{"formula": "SiO2/HfO2 (amorphous, oxide dipole layer with Sn/Ta = 75/25)", "xc": "ML-r2SCAN", "remark": "a learned potential made the glass; this method failed a lab check; the HfO2 is largely crystalline", "threshold voltage shift ΔV_th [V]": -0.092}
{"formula": "SiO2/HfO2 (amorphous, dipole layer: Bi oxide, cation dose: 3.6×10¹⁴/cm²)", "xc": "ML-r2SCAN", "remark": "a learned potential made the glass; this method failed a lab check; the HfO2 is largely crystalline", "threshold voltage shift ΔV_th [V]": -0.719}
{"formula": "SiO2/HfO2 (amorphous, oxide dipole layer with Na/Y = 50/50)", "xc": "ML-r2SCAN", "remark": "a learned potential made the glass; this method failed a lab check; the HfO2 is largely crystalline", "threshold voltage shift ΔV_th [V]": -1.096}
{"formula": "SiO2/HfO2 (amorphous, oxide dipole layer with Nb/U = 75/25)", "xc": "ML-r2SCAN", "remark": "a learned potential made the glass; this method failed a lab check; the HfO2 is largely crystalline", "threshold voltage shift ΔV_th [V]": -0.259}